Machine-learning estimates (not first-principles results).

La₂Rh₄InSb₃ in R3̄m by ML-DFT (r2SCAN) => predicted Eg 0.00 eV
BiMgFeO₅ in P2₁/c, neutral V_{O}, O-rich by ML-DFT (r2SCAN) => formation enthalpy 1.49 eV
MnPd₂Al₅ in I4/mmm by ML-DFT (r2SCAN) => formation energy per atom -0.55 eV per atom
Nb₂MnSc in P4/mmm by ML-DFT (r2SCAN) => intraband plasma frequency 4.00 eV
Ta₀.₅₈Hf₀.₂₃Ti₀.₁₉O₂.₂₉ glass by ML-r2SCAN+rVV10 (remark: a learned potential made the glass) => formation energy relative to the pure elements -3.22 eV per atom
Ba9Al2Sn2As14O11 in P-1, (111) surface, from the bulk band edges by ML-r2SCAN+rVV10 => ionization energy 3.75 eV
Pt on top of a-SiO₂ by ML-DFT (r2SCAN) (remark: a learned potential made the glass) => ideal work of separation with unrelaxed surfaces 0.38 J/m^2
ordered Cd₀.₆Zn₀.₄S in I4̄m2 by ML-HSE06 with spin-orbit coupling where it matters, averaged at 300 K, over all directions => direction-averaged hole mass from HSE06 0.91 m_e